Estimated by a model fitted to DFT

Q: What does ML-r2SCAN+rVV10 give for a film of rutile IrO2(100) on tetragonal CdZnTe2(112) [zincblende (110)] (remark: this method failed a lab check: work of separation)?
A: The ideal work of separation is 1.3 J/m².

Q: What does ML-r2SCAN+rVV10 give for Tl(0001) on NaCl(001) (rock salt structure) (remark: this method failed a lab check: a work of adhesion's change between two substrates)?
A: The ideal work of separation is 0.3 J/m².

Task: estimate the ML-r2SCAN+rVV10 result for Pm-3m MgPd(110) on Fm-3m ZrO2(111) (remark: this method failed a lab check: work of separation).
Answer: ideal work of separation 1.08 J/m²

Task: estimate the ML-r2SCAN+rVV10 result for a film of hexagonal Co(0001) on tetragonal Sr4As2O(001) (remark: this method failed a lab check: work of separation).
Answer: ideal work of separation 1.15 J/m²